Machine-learning estimates, not calculations

Compound	Symmetry	System	Theory	Result
zinc telluride (ZnTe)	-	defect pair of an Al-for-Zn substitution and a Ta-for-Zn substitution (Al(Zn)–Ta(Zn))	surrogate HSE	E_b (Fermi level at the conduction band minimum, energy released on pairing) 0.41 eV
HfZrO4	Pc	Al on Zr's site next to Ta on Zr's site, an ordered alloy	ML-HSE	E_b ((Al(Zr)-Ta(Zr)) (q = -1) from Al(Zr) (q = -1) + Ta(Zr) (q = 0), energy released on pairing) 0.07 eV
gallium(III) nitride (GaN)	-	defect pair of a K-for-Ga substitution and a Ta-for-Ga substitution (K(Ga)–Ta(Ga))	ML-estimated HSE	E_b ((K(Ga)-Ta(Ga)) (q = 0) from K(Ga) (q = -2) + Ta(Ga) (q = +2), energy released on pairing) 1.99 eV
beta-gallia	-	defect pair of a Te-for-O substitution and a Ga interstitial (Te(O)–Gaᵢ)	ML-HSE	E_b ((Te(O)-Gaᵢ) (q = +1) from Te(O) (q = 0) + Gaᵢ (q = +1), energy released on pairing) 0.47 eV
hafnium orthosilicate (HfSiO₄)	I4₁/amd, tetragonal	defect pair of a Ba-for-Hf substitution and an In-for-Si substitution (Ba(Hf)–In(Si))	ML-predicted HSE	E_b (Fermi level at the valence band maximum, energy released on pairing) 0.18 eV
monoclinic zirconium oxide	-	defect pair of a C-for-O substitution and Cu in an interstitial position (C(O)–Cuᵢ)	ML-predicted HSE	E_b ((C(O)-Cuᵢ) (q = +7) from C(O) (q = +6) + Cuᵢ (q = +1), energy released on pairing) -0.23 eV
quartz (silicon dioxide)	P3₂21, trigonal	defect pair of a F-for-O substitution and an O-on-Si antisite (F(O)–O(Si))	surrogate HSE	E_b ((F(O)-O(Si)) (q = +1) from F(O) (q = +1) + O(Si) (q = 0), energy released on pairing) 2.37 eV
bixbyite indium sesquioxide	Ia3̄, cubic	defect pair of a Be-for-In substitution and an In-on-O antisite (Be(In)–In(O))	ML-predicted HSE	E_b ((Be(In)-In(O)) (q = 0) from Be(In) (q = -1) + In(O) (q = +1), energy released on pairing) 2.31 eV
tetragonal strontium titanium oxide	I4/mcm, tetragonal	defect pair of a Ba-for-Sr substitution and a Fe-for-Ti substitution (Ba(Sr)–Fe(Ti))	ML-predicted HSE	E_b (neutral pair from neutral constituents, energy released on pairing) -0.03 eV
monoclinic HfO2	P21/c	Si on O's site next to interstitial F	estimated HSE	E_b ((Si(O)-Fᵢ) (q = 0) from Si(O) (q = +1) + Fᵢ (q = -1), energy released on pairing) 1.93 eV
carbon (C)	Fd3̄m, cubic	defect pair of substitutional Mg and Cu in an interstitial position (Mg(C)–Cuᵢ)	surrogate HSE	E_b ((Mg(C)-Cuᵢ) (q = 0) from Mg(C) (q = -1) + Cuᵢ (q = +1), energy released on pairing) 3.41 eV
aluminum nitride (AlN)	-	defect pair of a Fe-for-Al substitution and a Ti-for-Al substitution (Fe(Al)–Ti(Al))	ML-estimated HSE	E_b ((Fe(Al)-Ti(Al)) (q = -2) from Fe(Al) (q = -1) + Ti(Al) (q = -1), energy released on pairing) -0.17 eV